Q: What does ML-r2SCAN give for amorphous Si56Al39Sc5 oxynitride with 6% N (remark: a learned potential made the glass)?
A: The predicted E_g including tail states is 3.84 eV.

Q: What does ML-r2SCAN give for the Zr_S–S_Zr double antisite in Zr2S (P63/mmc, #194) (charge: 0)?
A: The E_f (close antisite pair) is 6.94 eV.

Q: What does ML-r²SCAN on a learned potential's paths give for silicon vacancy hopping in LaSmSiO5 (C2/m, #12) (ion charge: 3, path: the easiest)?
A: The diffusion energy barrier is 2.52 eV.

Task: estimate the ML-HSE06 result for ScRh3O6 (C2/m, #12).
Answer: predicted electronic band gap 3.14 eV